Surrogate-model predictions

{"formula": "rutile SnO₂", "sg": "P4₂/mnm, no. 136", "case": "vacancy–Cr defect pair (V_Sn–Crᵢ)", "xc": "estimated HSE", "remark": "shallow levels aren't counted", "charge-state transition level (-1/-2) referenced to the VBM [eV]": 2.64}
{"formula": "cubic Y₂O₃", "case": "F–Mo defect pair (F_O–Mo_Y)", "xc": "ML-predicted HSE", "remark": "shallow levels aren't counted", "charge-state transition level (-2/-3) referenced to the VBM [eV]": 5.65}
{"formula": "C", "sg": "Fd3̄m, no. 227", "case": "F–N defect pair (Fᵢ–Nᵢ)", "xc": "ML-predicted HSE", "remark": "shallow levels aren't counted", "charge-state transition level (-1/-2) referenced to the VBM [eV]": 4.3}
{"formula": "diamond cubic Si", "sg": "Fd-3m", "case": "Bi on Si's site next to interstitial Fe", "xc": "ML-estimated HSE", "remark": "shallow levels aren't counted", "charge-state transition level (+1/0) referenced to the VBM [eV]": 1.05}
{"formula": "beta-Si₃N₄", "sg": "P6₃/m, no. 176", "case": "Ag–O defect pair (Ag_Si–O_N)", "xc": "ML-HSE", "remark": "shallow levels aren't counted", "charge-state transition level (-1/-2) referenced to the VBM [eV]": 2.15}
{"formula": "tetragonal SrTiO₃", "sg": "I4/mcm, no. 140", "case": "Ca–Fe defect pair (Ca_Sr–Fe_Ti)", "xc": "ML-estimated HSE", "remark": "shallow levels aren't counted", "charge-state transition level (+1/-1) referenced to the VBM [eV]": 0.88}
{"formula": "tetragonal GeO₂", "case": "S–Zn defect pair (S_O–Zn_Ge)", "xc": "ML-HSE", "remark": "shallow levels aren't counted", "charge-state transition level (+4/+2) referenced to the VBM [eV]": 0.95}
{"formula": "MgO", "case": "N–Cu defect pair (N_O–Cuᵢ)", "xc": "ML-estimated HSE", "remark": "shallow levels aren't counted", "charge-state transition level (+2/+1) referenced to the VBM [eV]": 1.15}